1. MgGa2SnP4 (I-4), (100) surface: ML-RPBE RPBE adsorption energy of H -0.1 eV
2. Ge₁₆H₁₈N₄O₄ (P-1, triclinic): ML-DFT-HSE06 predicted Eg 2.2 eV